Crystal  Space group  System  Method  Formation energy [eV]
Ti29N31  P-1  neutral N vacancy, N-rich  ML-r²SCAN  2.45